crystal; space group; system; theory; ionization energy [eV]
orthorhombic WCs2Se4; Pnma, orthorhombic; (001) facet; ML-r²SCAN+rVV10; 4.81
monoclinic Y2RbSbTe5I18; P2_1/c, monoclinic; (100) facet; ML-r²SCAN+rVV10; 6.15
cubic Li6O5PBr; F-43m, cubic; (110) facet; ML-r2SCAN meta-GGA; 5.97
monoclinic AgLi5O4; C2/m, monoclinic; (131) facet; ML-r2SCAN meta-GGA; 4.86
trigonal CdCuNaS2; P3m1, trigonal; (11-20) facet; ML-r²SCAN+rVV10; 4.45
orthorhombic KSrSbO4; Cmcm, orthorhombic; (112) facet; ML-r2SCAN meta-GGA; 5.05
monoclinic Ta2SnO6; C2/c, monoclinic; (100) facet; ML-r2SCAN meta-GGA; 5.51
triclinic HTaO3; P-1, triclinic; (010) facet; ML-r²SCAN+rVV10; 7.34
Rb2Cu2PbI6; P21/m; (103) surface; ML-r²SCAN+rVV10; 4.98
rhombohedral In2Cd3Se6; R3, rhombohedral; (11-23) facet; ML-r²SCAN+rVV10; 5.84
La2VSbO7; Imma; (001) surface; ML-r2SCAN meta-GGA; 3.71
rhombohedral SnBi2Pb2N2Se2S2; R-3m, rhombohedral; (0001) facet; ML-r²SCAN+rVV10; 5.86